Rough figures, taken from calculations and perturbed at random

crystal; system; theory; remark; result
m-HfO2; vacant O site with W substituting for Hf as its nearest neighbour; approximate HSE06; -; thermodynamic +3/+2 level above the valence band 3.11 eV
Hf0.5Zr0.5O2 in hafnia's polar orthorhombic form, with Hf and Zr in alternate (001) planes; nearest-neighbor pair of titanium at a hafnium site and aluminum substituting for zirconium; approximate HSE06; the host may rearrange around Al_Zr–Ti_Hf(+1); thermodynamic charge transition level (+1/0) from the valence band 0.92 eV
wurtzite GaN; O atom occupying a N site beside substitutional C on the N sublattice; approximate HSE06; -; binding energy, neutral complex from neutral partners 3.1 eV
β-Ga2O3; Li-on-Ga substitution as a nearest neighbour of F occupying one O site; approximate HSE06; -; binding energy (positive if they attract) (between neutral defects) 4.32 eV